Rough figures, taken from calculations and perturbed at random.

Result for a F–Cl defect pair (F_O–Cl_O) in monoclinic zirconium(IV) oxide (P2_1/c), approximate HSE06 hybrid DFT level, transition level above valence band (0/-2): about 5.25 eV.
Result for a Be–Al defect pair (Be_Si–Al_Si) in 4H-carborundum, approximate HSE06 hybrid DFT level, transition level above valence band (-1/-2): about 0.35 eV.
Density functional theory with approximate PBE0 puts the transition level above valence band (+2/+1) for Sc on Hf's site next to interstitial Cu in monoclinic HfO2 (P21/c) at about 0.8 eV.
The predicted transition level above valence band (0/-2) for a F–In defect pair (F_i–In_Ge) in germanium, using approximate r2SCAN meta-GGA, is 0.28 eV.
In the case of a vacancy–F defect pair (Va_In–F_O) in bixbyite diindium trioxide (Ia-3) (remark: the host may rearrange around F_O–v_In(+1)), the transition level above valence band (+1/-2) from approximate PBE0 is about 1.83 eV.
At the approximate HSE06 hybrid DFT level, the transition level above valence band (-1/-2) for Al vacancy in alpha-Al2O3 (R-3c) (remark: v_Al can rearrange into a lower defect) is about 2.21 eV.
Our approximate HSE06 hybrid DFT estimate of the transition level above valence band (+5/+3) for a vacancy–N defect pair (Va_O–N_O) in rhombohedral lanthanum aluminium oxide (R-3c) (remark: N_O–v_O(+5) may not be converged) is 1.70 eV.
Note on a F–F defect pair (F_i–F_C) in 4H-carborundum (remark: at or just beyond a band edge in HSE06): transition level above valence band (0/-1) with approximate r2SCAN meta-GGA is 2.74 eV.
According to approximate PBE0, the transition level above valence band (0/-2) for a native O interstitial in bixbyite diindium trioxide equals about 2.94 eV.
For Pt on Si's site in diamond cubic Si (Fd-3m), approximate r2SCAN meta-GGA gives the transition level above valence band (+2/+1) as about -0.37 eV.
